{"formula": "TiMnSi", "sg": "Pnma", "xc": "ML-DFT-r2SCAN", "r2SCAN plasma frequency [eV]": 1.52}
{"formula": "TiSb on Ge(111)", "xc": "ML-r2SCAN with HSE06 band edges", "remark": "this method failed a lab check", "E_c − E_F at the interface [eV]": 0.49}
{"formula": "orthorhombic CaGe₃S₄(010) surface", "sg": "Pmn2₁, #31", "case": "from the bulk band edges", "xc": "ML-DFT-HSE06", "IP [eV]": 5.02}
{"formula": "junction between β-Al₁.₂₅In₀.₂₅Ga₀.₅O₃ and β-Ga₀.₅Al₁.₅O₃, pseudomorphic on β-Ga₂O₃(−201)", "xc": "an ML model of a dielectric-dependent hybrid + spin-orbit coupling", "remark": "this method failed a lab check", "ΔE_v (first layer relative to the second layer) [eV]": 0.26}
{"formula": "monoclinic Mg₂MnTe₃(010) surface", "sg": "Cc, #9", "xc": "ML-DFT-r2SCAN", "IP [eV]": 5.92}
{"formula": "monoclinic Co₇Ga₃(510) surface", "sg": "C2/m, #12", "xc": "an ML model of the study of adsorption in HSE06 (starting from r2SCAN's structures)", "H adsorption energy (HSE06) [eV]": -0.78}
{"formula": "rhombohedral Sn₅Ge₄(0001) surface", "sg": "R-3m, #166", "xc": "ML-DFT-r2SCAN", "ΔE_H* (r2SCAN) [eV]": -0.03}
{"formula": "Ag3AsSe3", "sg": "R3c", "xc": "ML-DFT-r2SCAN", "electron effective mass m* [m0]": 0.47}
{"formula": "rhombohedral calcium zirconium trioxide", "sg": "R-3, #148", "xc": "ML-r2SCAN+rVV10", "shear modulus [GPa]": 66}
{"formula": "monolayer ZrNCl on HfSiS", "xc": "ML-r2SCAN+rVV10 with HSE06 band edges", "remark": "this method failed a lab check", "E_c − E_F at the interface [eV]": 0.30}
{"formula": "BiTa/amorphous SiO₂ stack", "xc": "ML-DFT-r2SCAN", "remark": "a learned potential made the glass; this method failed a lab check", "effective work function [eV]": 4.10}
{"formula": "a-Si₀.₅P₀.₃₃K₀.₁₇O₁.₉₁", "xc": "ML-DFT-r2SCAN", "remark": "a learned potential made the glass", "static relative permittivity": 4.85}
{"formula": "triclinic C₆H₁₂MgO₁₄V₂", "sg": "P-1, #2", "xc": "ML-r2SCAN+rVV10", "electron effective mass m* [m0]": 15.1}
{"formula": "monoclinic HoUFeC₄", "sg": "P2/m, #10", "xc": "ML-DFT-r2SCAN", "remark": "4f levels left out", "estimated VBM–CBM gap [eV]": 0.00}
{"formula": "monoclinic Na₃Mn₂US₆", "sg": "C2/m, #12", "case": "neutral missing manganese atom, Mn-rich limit", "xc": "ML-DFT-r2SCAN", "E_form [eV]": 2.72}
{"formula": "HoH", "sg": "P42/mmc", "xc": "ML-DFT-r2SCAN", "plasma energy ħω_p [eV]": 3.57}